Calculated results with some random noise added

| Compound | Symmetry | Case | Method | Remark | Result |
|---|---|---|---|---|---|
| polar orthorhombic hafnium oxide | Pca2_1 | scandium–tantalum defect pair (ScHf–TaHf) | approximate HSE06 | some electrons of Sc_Hf–Ta_Hf(-5) may be the host's own; Sc_Hf–Ta_Hf(-5) may not be converged; some electrons of Sc_Hf–Ta_Hf(-6) may be the host's own; Sc_Hf–Ta_Hf(-6) may not be converged | (5-/6-) defect level above the top of the valence band 5.56 eV |
| gallium nitride (GaN) | P6_3mc | beryllium diffusing interstitially, wurtzite, +2 charge state | approximate r2SCAN | - | E_m in the (0 0 1) plane 0.93 eV |